Estimated by a model fitted to DFT

- alpha-Al2O3, Ti–Co complex (Ti_Al–Co_i): surrogate HSE06 hybrid DFT (remark: shallow levels aren't counted) transition level above valence band (0/-1) 7.03 eV
- diamond cubic Si in Fd-3m, cubic, Ag–Te complex (AgSi–TeSi): ML-HSE06 hybrid DFT (remark: shallow levels aren't counted) transition level above valence band (+2/+1) 0.03 eV
- HfO2 in Pca21, orthorhombic, Lu–Te complex (LuHf–TeO): ML-HSE06 hybrid DFT (remark: shallow levels aren't counted) transition level above valence band (+5/+3) 0.98 eV
- 4H-SiC in P63mc, hexagonal, Al–N complex (Al_Si–N_i): ML-HSE06 hybrid DFT (remark: shallow levels aren't counted) transition level above valence band (-1/-2) 2.65 eV
- MgO in Fm-3m, Hf on Mg's site next to In on Mg's site: ML-HSE06 hybrid DFT (remark: shallow levels aren't counted) transition level above valence band (+1/0) 5.92 eV
- A-type La2O3, Ca–Nb complex (CaLa–NbLa): estimated HSE06 hybrid DFT (remark: shallow levels aren't counted) transition level above valence band (-2/-3) 5.15 eV
- wurtzite AlN in P63mc, Fe on Al's site next to interstitial C: ML-HSE06 hybrid DFT (remark: shallow levels aren't counted) transition level above valence band (+4/+3) 0.52 eV
- cubic diamond (C), Ag–N complex (AgC–NC): ML-HSE06 hybrid DFT (remark: shallow levels aren't counted) transition level above valence band (0/-1) 2.15 eV
- α-quartz SiO2 in P3221, Y on Si's site next to a vacancy of O: estimated HSE06 hybrid DFT (remark: shallow levels aren't counted) transition level above valence band (+2/+1) 0.04 eV
- monoclinic Ga2O3, As–Fe complex (AsO–FeGa): surrogate HSE06 hybrid DFT (remark: shallow levels aren't counted) transition level above valence band (+5/+4) 0.85 eV
- cubic Sc2O3 in Ia-3, Ti on Sc's site next to interstitial H: surrogate HSE06 hybrid DFT (remark: shallow levels aren't counted) transition level above valence band (0/-1) 4.57 eV
- zinc blende ZnSe in F-43m, cubic, In–vacancy complex (InZn–VSe): ML-estimated HSE06 hybrid DFT (remark: shallow levels aren't counted) transition level above valence band (+3/+1) 0.65 eV
- alpha-GaN, As–Co complex (As_Ga–Co_i): ML-predicted HSE06 hybrid DFT (remark: shallow levels aren't counted) transition level above valence band (+4/+3) 0.59 eV
- α-quartz GeO2, La–Li complex (La_Ge–Li_i): estimated HSE06 hybrid DFT (remark: shallow levels aren't counted) transition level above valence band (+2/+1) 0.75 eV
- bixbyite In2O3 in Ia-3, cubic, C–Mn complex (C_i–Mn_i): ML-HSE06 hybrid DFT (remark: shallow levels aren't counted) transition level above valence band (+4/+3) 1.36 eV
- zinc-blende GaAs in F-43m, Cu on Ga's site next to Y on Ga's site: estimated HSE06 hybrid DFT (remark: shallow levels aren't counted) transition level above valence band (-1/-2) 0.51 eV
- zinc blende ZnTe, P–Zr complex (PTe–ZrZn): surrogate HSE06 hybrid DFT (remark: shallow levels aren't counted) transition level above valence band (+1/-1) 1.62 eV
- HfZrO4 in Pc, Sc on Hf's site next to interstitial O, an ordered alloy: surrogate HSE06 hybrid DFT (remark: shallow levels aren't counted) transition level above valence band (+1/-1) 1.23 eV
- monoclinic ZrO2, Hf–Li complex (Hf_Zr–Li_i): surrogate HSE06 hybrid DFT (remark: shallow levels aren't counted) transition level above valence band (+1/-1) 5.06 eV
- cubic Y2O3, In–Si complex (InY–SiY): ML-predicted HSE06 hybrid DFT (remark: shallow levels aren't counted) transition level above valence band (-1/-2) 5.18 eV
- β-Si3N4 in P63/m, Ag on Si's site next to Ti on Si's site: ML-predicted HSE06 hybrid DFT (remark: shallow levels aren't counted) transition level above valence band (0/-1) 0.9 eV
- zinc blende SiGe, B–Cd complex (BSi–CdGe), an ordered alloy: ML-HSE06 hybrid DFT (remark: shallow levels aren't counted) transition level above valence band (-1/-2) 0.68 eV
- InGaZnO4 in P2/m, monoclinic, K–La complex (KGa–LaIn), an ordered alloy: ML-estimated HSE06 hybrid DFT (remark: shallow levels aren't counted) transition level above valence band (+1/0) 0.37 eV
- alpha-BeO, Na–Ta complex (NaBe–TaBe): ML-estimated HSE06 hybrid DFT (remark: shallow levels aren't counted) transition level above valence band (0/-1) 7.76 eV
- Si2N2O in Cmc21, Ga on Si's site next to Hf on Si's site: estimated HSE06 hybrid DFT (remark: shallow levels aren't counted) transition level above valence band (-1/-3) 6.43 eV
- hafnon (HfSiO4), Y–vacancy complex (YHf–VSi): ML-HSE06 hybrid DFT (remark: shallow levels aren't counted) transition level above valence band (-2/-5) 3.43 eV